Estimates, from a fitted model

Columns: ML-estimated volume per atom [Å^3]; ML-estimated energy of formation [eV/atom]; ML-estimated polycrystalline bulk modulus [GPa]; ML-estimated shear modulus [GPa]
Ni<sub>6</sub>Ba<sub>5</sub>BSbF<sub>30</sub> | 13.5 -3.04 48.9 25.5
Zn<sub>6</sub>Rb<sub>2</sub>S<sub>7</sub> | 23 -1.14 42.6 21.3
Bi<sub>3</sub>Te<sub>4</sub>F<sub>5</sub>O<sub>10</sub> | 15.1 -1.53 48.3 23.4
CuH7PbC3Cl | 11.7 -0.09 20.2 9.8
Rb2SnTi2H2O8 | 13.6 -2.36 63 34.7
SrNd<sub>2</sub>Cu<sub>0.98</sub>Zn<sub>0.02</sub>O<sub>5</sub> | 14.0 -2.98 128 61
GaKGeTe<sub>4</sub> | 34 -0.52 16.6 9.8
LaO (No. 225) | 17.1 -3.13 130 66
Bi2ClI | 35 -0.48 22.5 8.3
CrZrP (No. 189) | 14.9 -1.02 164 111
Mo<sub>3</sub>H<sub>9</sub>C<sub>4</sub>I<sub>3</sub>O<sub>4</sub> | 15.1 -0.50 14.5 8.7
NaPtC2S2O5F | 15.9 -1.15 18.9 11.1
Ca<sub>4</sub>K<sub>2</sub>Ge<sub>8</sub>O<sub>21</sub> | 13.7 -2.41 83 38.4
LiPr2Si2Bi4 | 28 -0.58 53 25.0
Br<sub>10</sub>K<sub>4</sub>Ni<sub>4</sub>O | 26 -1.24 20.9 9.7
Ti<sub>3</sub>Y<sub>4</sub>O<sub>12</sub> | 11.7 -3.69 182 94
Al<sub>3</sub>GdCa<sub>4</sub>O<sub>10</sub> | 13.0 -3.48 123 60
Zn9Cr6H2 | 12.8 -0.06 104 53
Ta<sub>2</sub>LuLiSe<sub>2</sub>O<sub>13</sub> | 13.3 -2.24 87 43.1
ZnCaC<sub>3</sub>O<sub>8</sub> | 11.1 -1.93 73 31.2
Ho21Fe8Bi7C12 | 19.7 -0.62 94 48.2
TiRhS | 14.6 -1.06 159 69
Cr2Ca3Sn3O12 | 12.0 -2.56 157 82